ML estimates for known or invented materials:

Formula; Space group; Theory; Remark; Result
ZnS0.875Te0.125/GaAs on InP(001); -; ML-HSE06 with spin–orbit coupling; this method failed a lab check; conduction band offset (GaAs relative to ZnS₀.₈₇₅Te₀.₁₂₅) -0.33 eV
Tl16Ge8Re7CN32; P1; ML-r2SCANh; -; estimated energy band gap 0.77 eV